Estimated by a model fitted to DFT

Formula	Symmetry	System	Theory	Result
3C-SiC	-	Be_Si-Sb_C pair	ML-predicted HSE06	binding energy associated with Be_Si(0) + Sb_C(+1) → Be_Si–Sb_C(+1) 2.07 eV
InGaZnO4	P2/m	Cd on Ga's site next to O on Zn's site, an ordered alloy	ML-HSE06	binding energy (positive if they attract) (between neutral defects) 1.82 eV
zinc-blende InP	F-43m	complex of beryllium substituting for indium and rhenium in place of one indium atom	ML-predicted HSE06	binding energy (positive if they attract) (Be_In(-1) + Re_In(0) → Be_In–Re_In(-1)) 0 eV
diamond-cubic Ge	-	complex of substitutional O on the Ge site and B on the Ge sublattice at nearest-neighbour separation	ML-estimated HSE06	binding energy in the neutral charge state 0.73 eV